Surrogate-model predictions

When a PbFCl-type NdSF(001)/fluorite-type HgF2(111) stack is calculated with ML-predicted r²SCAN+rVV10, the work of separation per unit area is 1.4 J/m2.